Formula & Symmetry & System & Method & Remark & Result \\
\hline
VTe$_3$ & Cmcm, orthorhombic & - & ML-r²SCAN+rVV10 & - & predicted E$_g$ 0.00 eV \\
Li$_4$Cd$_3$InP$_3$SeS & C2/c, monoclinic & - & ML-DFT (r2SCAN) & - & r2SCAN electronic dielectric constant 7.18 \\
ZnBeSn2N4 & Pmn21 & - & ML-DD-r²SCANH with spin-orbit coupling & - & predicted E$_g$ 2.25 eV \\
SrIn2Bi & P4/mmm & (111) surface & ML-DFT (r2SCAN) & - & vacuum work function 3.48 eV \\
face-centered cubic Au & - & dilute Al impurity & ML-DFT (r2SCAN) & - & solution energy referenced to the solute's elemental chemical potential -0.82 eV \\
GaAs/Ge$_{0.875}$Sn$_{0.125}$ heterojunction, pseudomorphic on GaAs(001) & - & - & ML-HSE06 with spin–orbit coupling & this method failed a lab check & VBM of GaAs relative to Ge$_{0.875}$Sn$_{0.125}$ -0.83 eV \\
crystalline W$_3$ZrN$_4$ on a-ZrO$_2$ & - & - & ML-DFT (r2SCAN) & a learned potential made the glass; this method failed a lab check & effective work function 4.24 eV \\
Fe$_5$B$_2$P & I4/mcm, tetragonal & - & ML-DFT (r2SCAN) & - & plasma energy 3.29 eV \\
Cmcm ZrGe2(001) on I-42d ZnCN2(100) & - & - & ML-r²SCAN+rVV10 with HSE06 band edges & this method failed a lab check & electron Schottky barrier 2.46 eV \\
Cd4SeS3 & Pmn21 & Mg on Cd's site & ML-hybrid DFT (HSE06) & further charges may be stable & (+/0) level relative to the valence band maximum 0.01 eV \\
TaTi$_2$AgGe$_2$MoP$_2$ & Pmc2$_1$, orthorhombic & - & ML-DFT (r2SCAN) & - & formation enthalpy -0.62 eV per atom \\
monolayer MoSi2N4 on NbN(100) & - & - & ML-r²SCAN+rVV10 & - & unrelaxed work of separation W$_{sep}$ 0.66 J/m² \\
Mg3MoN4 & P-1 & Nb on Mo's site, in the growth that favours it most & ML-r²SCAN with HSE06 band edges & further charges may be stable & formation energy (E$_F$ = E$_g$/2) 1.30 eV \\
Ca$_3$In$_2$SbPd$_8$Pt$_4$ & P4/nmm, tetragonal & - & ML-DFT (r2SCAN) & - & plasma energy 3.35 eV \\
Fe$_4$GeP$_3$ & Fmmm, orthorhombic & - & ML-DFT (r2SCAN) & - & plasma energy 2.55 eV \\
SrZr0.5Ti0.5O3/KTaO3 on BaTiO3(001) & - & - & an ML model of a dielectric-dependent hybrid with spin–orbit coupling & this method failed a lab check & CBM of KTaO$_3$ relative to SrZr$_{0.5}$Ti$_{0.5}$O$_3$ -0.81 eV \\
melt-quenched amorphous Si$_{0.72}$Mg$_{0.28}$O$_{1.5}$N$_{0.15}$ & - & - & ML-r²SCAN+rVV10 & a learned potential made the glass & mass density ρ$_m$ 2.59 g/cm³ \\
K$_2$BaPbBi$_2$ (100) surface & Pmc2$_1$, orthorhombic & from the bulk band edges & ML-r²SCAN+rVV10 & - & ionization potential 2.34 eV \\
Mg(0001) coating on Nb$_2$O$_5$(110) & - & - & ML-r²SCAN+rVV10 & this method failed a lab check & interface separation energy 1.36 J/m² \\
P63mc CdS(11-20) on Pnma Pt2Ge3(100) & - & - & ML-r²SCAN+rVV10 & this method failed a lab check & work of separation per unit area 1.21 J/m² \\
IrZrCo4Si2 & P4/mmm & (001) surface & ML-DFT (r2SCAN) & - & vacuum work function 4.08 eV \\
MnPtSeO$_6$ & P-31c, trigonal & - & ML-r²SCAN+U & - & G 69 GPa \\
RbCoGdCl$_6$ & C2, monoclinic & - & ML-hybrid DFT (HSE06) & - & predicted E$_g$ 4.55 eV \\
Zr$_9$As$_5$H$_2$PtN$_3$ & P-3m1, trigonal & - & ML-DFT (r2SCAN) & - & bulk modulus B 160 GPa \\